{"compound": "C16H6O8Pb2", "space_group": "C2/m, no. 12", "system": "O monovacancy (V(O))", "method": "ML-DD-RSH-CAM", "remark": "further charges may be stable", "(+/0) donor level above the valence band [eV]": 2.0}
{"compound": "Zn-B-Si-Al-O glass (cation ratio Zn:B:Si:Al = 45:31:18:6)", "method": "ML-r2SCAN+rVV10", "remark": "a learned potential made the glass", "elastic modulus (E) [GPa]": 71}
{"compound": "CoFe3As4", "space_group": "Pm, no. 6", "system": "(110) face", "method": "ML-r2SCAN", "work function φ [eV]": 4.9}
{"compound": "Ti2FeY2", "space_group": "Immm, no. 71", "method": "ML-r2SCAN", "enthalpy of formation [eV atom⁻¹]": 0.1}